Output of a DFT surrogate (not calculations).

ML-r2SCAN run on Sr4Ca12NpRh3N20 (R3) finished: ΔH_f = -0.9 eV atom⁻¹
ML-r2SCAN+rVV10 run on Ga4GeS4 (I-4) finished: ΔH_f = -0.7 eV atom⁻¹
ML-r2SCAN+U run on LaNa2O4 (C2/c) finished: ΔH_f = -2.0 eV atom⁻¹
ML-r2SCAN+rVV10 run on La6Ta2Te15W2O50 (P21/c) finished: ΔH_f = -2.1 eV atom⁻¹
ML-r2SCAN+rVV10 run on SbAsIrO5 (C2/c) finished: ΔH_f = -1.1 eV atom⁻¹
ML-r2SCAN run on TiZn9Ga4CuAg2 (P-62m) finished: ΔH_f = 0.0 eV atom⁻¹
ML-r2SCAN run on RaLa12Sn2MoO24 (P-1) finished: ΔH_f = -3.3 eV atom⁻¹
ML-r2SCAN run on Zr3Y3Ge2Si (P-62m) finished: ΔH_f = -0.8 eV atom⁻¹
ML-r2SCAN+rVV10 run on C2H12Br4HgN2O (P21/m) finished: ΔH_f = -0.5 eV atom⁻¹
ML-r2SCAN+rVV10 run on BiAl(BO3)2 (C2) finished: ΔH_f = -2.5 eV atom⁻¹
ML-r2SCAN run on NaAsBr6·H2O (Imma) finished: ΔH_f = -0.8 eV atom⁻¹
ML-r2SCAN run on Sr2PtZn2 (C2/m) finished: ΔH_f = -0.5 eV atom⁻¹